According to ML-HSE06 + SOC, AlPSb (56.25% Sb)/Al₀.₀₆₂₅Ga₀.₉₃₇₅As₀.₂₅P₀.₇₅ on a (001) AlAs₀.₉₃₇₅P₀.₀₆₂₅ substrate (remark: this method failed a lab check) has a valence band lineup (first layer measured from the second layer) of 0.41 eV. At the ML-HSE06 + SOC level, In₀.₄₃₇₅Ga₀.₅₆₂₅As₀.₅P₀.₅/InGaAs (62.5% In) on a (001) In₀.₅₆₂₅Al₀.₄₃₇₅As₀.₃₁₂₅P₀.₆₈₇₅ substrate (remark: this method failed a lab check) shows a valence band lineup (first layer measured from the second layer) of -0.33 eV. At the ML-HSE06 + SOC level, In0.75Al0.25P/Al0.9375Ga0.0625As on GaP(001) (remark: this method failed a lab check) shows a valence band lineup (first layer measured from the second layer) of -0.01 eV. According to ML-HSE06 + SOC, AlGaSb (56.25% Al)/AlGaP (31.25% Al) on a (001) Al₀.₀₆₂₅Ga₀.₉₃₇₅Sb substrate (remark: this method failed a lab check) has a valence band lineup (first layer measured from the second layer) of 0.34 eV. At the ML-HSE06 + SOC level, In₀.₃₁₂₅Ga₀.₆₈₇₅As₀.₁₈₇₅Sb₀.₈₁₂₅/In₀.₇₅Al₀.₂₅As₀.₈₁₂₅Sb₀.₁₈₇₅ on a (001) InAs substrate (remark: this method failed a lab check) shows a valence band lineup (first layer measured from the second layer) of 0.52 eV. According to ML-HSE06 + SOC, InGaAs (25% In)/In₀.₃₁₂₅Al₀.₅Ga₀.₁₈₇₅As on a (001) GaP₀.₃₇₅Sb₀.₆₂₅ substrate (remark: this method failed a lab check) has a valence band lineup (first layer measured from the second layer) of 0.30 eV. According to ML-HSE06 + SOC, GaAs/In0.8125Al0.1875P on InAs(001) (remark: this method failed a lab check) has a valence band lineup (first layer measured from the second layer) of 0.60 eV. According to ML-HSE06 + SOC, In0.3125Ga0.6875As0.1875Sb0.8125/AlAs0.25Sb0.75 on GaSb(001) (remark: this method failed a lab check) has a valence band lineup (first layer measured from the second layer) of 0.49 eV. At the ML-HSE06 + SOC level, MgSe0.6875Te0.3125/Zn0.0625Mg0.9375Se on Zn0.5Cd0.5Se(001) (remark: this method failed a lab check) shows a valence band lineup (first layer measured from the second layer) of 0.83 eV. At the ML-HSE06 + SOC level, InAs₀.₅P₀.₃₁₂₅Sb₀.₁₈₇₅/AlAsSb (37.5% Sb) on a (001) InAs substrate (remark: this method failed a lab check) shows a valence band lineup (first layer measured from the second layer) of 0.09 eV. At the ML-HSE06 + SOC level, GaAs/InAs on a (001) InP substrate (remark: this method failed a lab check) shows a valence band lineup (first layer measured from the second layer) of 0.01 eV. At the ML-HSE06 + SOC level, Si/Al₀.₆₂₅Ga₀.₃₇₅As₀.₈₇₅Sb₀.₁₂₅ on a (001) Ge₀.₉₃₇₅Sn₀.₀₆₂₅ substrate (remark: this method failed a lab check) shows a valence band lineup (first layer measured from the second layer) of 0.12 eV. According to ML-HSE06 + SOC, AlAs0.5Sb0.5/In0.25Ga0.75As on In0.75Al0.25As(001) (remark: this method failed a lab check) has a valence band lineup (first layer measured from the second layer) of -0.23 eV. At the ML-HSE06 + SOC level, InAlAs (12.5% In)/Al₀.₅₆₂₅Ga₀.₄₃₇₅As₀.₂₅Sb₀.₇₅ on a (001) InP substrate (remark: this method failed a lab check) shows a valence band lineup (first layer measured from the second layer) of -0.80 eV. According to ML-HSE06 + SOC, ZnTe/ZnCdS (18.75% Zn) on a (001) InP substrate (remark: this method failed a lab check) has a valence band lineup (first layer measured from the second layer) of 1.48 eV. According to ML-HSE06 + SOC, InP/Al0.625Ga0.375As0.5Sb0.5 on InP(001) (remark: this method failed a lab check) has a valence band lineup (first layer measured from the second layer) of -0.57 eV. According to ML-HSE06 + SOC, ZnSTe (93.75% Te)/InAs on a (110) Al₀.₀₆₂₅Ga₀.₉₃₇₅Sb substrate (remark: this method failed a lab check) has a valence band lineup (first layer measured from the second layer) of -0.14 eV. According to ML-HSE06 + SOC, Al₀.₁₂₅Ga₀.₈₇₅As₀.₆₈₇₅P₀.₃₁₂₅/AlGaP (12.5% Al) on a (001) GaP substrate (remark: this method failed a lab check) has a valence band lineup (first layer measured from the second layer) of 0.54 eV. According to ML-HSE06 + SOC, GaAsP (62.5% P)/GaAsP (12.5% P) on a (001) AlAs substrate (remark: this method failed a lab check) has a valence band lineup (first layer measured from the second layer) of -0.12 eV. At the ML-HSE06 + SOC level, In0.375Ga0.625N/In0.0625Al0.9375N on In0.1875Ga0.8125N(0001) (remark: this method failed a lab check) shows a valence band lineup (first layer measured from the second layer) of 0.70 eV. At the ML-HSE06 + SOC level, In0.875Ga0.125P/In0.3125Al0.6875As on In0.75Al0.25As(001) (remark: this method failed a lab check) shows a valence band lineup (first layer measured from the second layer) of -0.10 eV. At the ML-HSE06 + SOC level, In0.8125Al0.1875P/Al0.0625Ga0.9375As0.625Sb0.375 on In0.9375Ga0.0625P(110) (remark: this method failed a lab check) shows a valence band lineup (first layer measured from the second layer) of -0.85 eV. According to ML-HSE06 + SOC, In0.375Ga0.625As0.6875Sb0.3125/Ge on GaAs0.5Sb0.5(001) (remark: this method failed a lab check) has a valence band lineup (first layer measured from the second layer) of -0.27 eV. At the ML-HSE06 + SOC level, GaAsSb (56.25% Sb)/In₀.₁₂₅Al₀.₈₇₅As₀.₅Sb₀.₅ on a (001) In₀.₇₅Al₀.₂₅As substrate (remark: this method failed a lab check) shows a valence band lineup (first layer measured from the second layer) of 0.49 eV.